ML-PBEsol predicts that the (0001) face of Zr₂GaN [No. 160] has a γ_surf of 2.1 J m⁻².

ML-HSE06 gives melt-quenched amorphous S₄₆Ge₃₉Ga₁₃Sb₂ (remark: a learned potential made the glass) a predicted bandgap without tail states of 2.0 eV.